Machine-learning estimates, not calculations

Calculations on I4/mmm Y2BiO2(001) on Pm-3m MgAg(110) with ML-predicted r2SCAN+rVV10 yield a work of separation of 1.86 J/m².